Surrogate-model predictions

Task: estimate the surrogate HSE06 result for Ga on P's site next to interstitial Be in zinc-blende InP (F-43m).
Answer: association energy for (Ga(P)-Be(i))⁰ formed from Ga(P)⁻² + Be(i)⁺² (isolated defects minus complex) 1.86 eV

Q: What does ML-predicted HSE06 give for Mg on Ga's site next to Ta on Ga's site in β-Ga2O3 (C2/m) (remark: shallow levels aren't counted)?
A: The (+1/+2) defect level below the bottom of the conduction band is 4.03 eV.

Q: What does surrogate HSE06 give for Cl on O's site next to interstitial C in θ-Al2O3 (C2/m)?
A: The association energy for (Cl(O)-C(i))⁺¹ formed from Cl(O)⁺¹ + C(i)⁰ (isolated defects minus complex) is 0.18 eV.

Task: estimate the surrogate HSE06 result for an oxygen–tellurium defect pair (O(i)–Te(O)) in monoclinic O2Zr (P2_1/c) (remark: shallow levels aren't counted).
Answer: (+4/+6) defect level above the top of the valence band 0.49 eV

Q: What does ML-predicted HSE06 give for a niobium–niobium defect pair (Nb(Al)–Nb(Al)) in rhombohedral AlLaO3 (R-3c)?
A: The association energy for (Nb(Al)-Nb(Al))⁺⁴ formed from Nb(Al)⁺² + Nb(Al)⁺² (isolated defects minus complex) is -0.36 eV.

Q: What does ML-predicted HSE06 give for Ge on W's site next to Ta on W's site in 2H-WSe2 (P63/mmc)?
A: The association energy for (Ge(W)-Ta(W))⁰ formed from Ge(W)⁰ + Ta(W)⁻¹ + h⁺ (isolated defects minus complex) is 0.01 eV.

Task: estimate the ML-HSE06 result for Sn migration by the interstitial mechanism in Sc2O3 (Ia-3) (bixbyite, charge 0).
Answer: migration barrier 1.09 eV

Task: estimate the surrogate HSE06 result for a chlorine–boron defect pair (Cl(C)–B(C)) in 3C-CSi.
Answer: association energy for neutral pair from neutral constituents (isolated defects minus complex) 2.37 eV